Ge2Ti4O9 (space group P-1) by ML-r²SCAN+rVV10 => bulk modulus 65 GPa
Rb3LaF6 (space group P21/c), neutral Rb vacancy, Rb-rich by ML-r2SCAN => formation energy 6.98 eV